Properties predicted by machine learning for possibly hypothetical materials (not calculations)

ML-HSE run on In6Ga10Sb6As9P (Pna21) finished: predicted band gap = 0.74 eV
ML-r²SCAN run on EuBi2O4Cl (P4/mmm, #123) finished: formation energy = -2.02 eV/atom